{"compound": "GaHf₃C₂", "space_group": "P6₃/mmc, #194", "system": "(10-12) face", "method": "ML-RPBE", "adsorption energy of CO by RPBE [eV]": -2.0}
{"compound": "AgNbO₃–K₀.₅Na₀.₅NbO₃ heterointerface, strained to KTaO₃ (001)", "method": "an ML model of a dielectric-dependent hybrid with spin–orbit coupling", "remark": "this method failed a lab check", "electron barrier from the first layer into the second [eV]": 0.1}
{"compound": "CdMg₃O₄", "space_group": "Cmmm, #65", "method": "ML-HSE06, on the structure from r²SCAN+U+rVV10", "electronic permittivity in HSE06": 3.4}
{"compound": "SnAlLa₄O", "space_group": "Cmcm, #63", "method": "ML-r²SCAN", "estimated band gap [eV]": 0.0}
{"compound": "C₂₀H₃₀Se", "space_group": "C2, #5", "system": "for T = 300 K", "method": "ML-r²SCAN", "isotopically pure lattice thermal conductivity [W/(m K)]": 1.2}
{"compound": "1L HfSe₂/Ru(10-11) interface", "method": "ML-r²SCAN+rVV10 with HSE06 band edges", "remark": "this method failed a lab check", "electron barrier [eV]": 0.3}
{"compound": "Nb₂O₃/Ga₂AsP interface", "method": "ML-r²SCAN with hybrid band edges, after melting in r²SCAN", "remark": "this method failed a lab check", "electron barrier [eV]": 0.2}
{"compound": "AlScCaSiO₆", "space_group": "C2, #5", "method": "ML-r²SCAN", "estimated band gap [eV]": 5.3}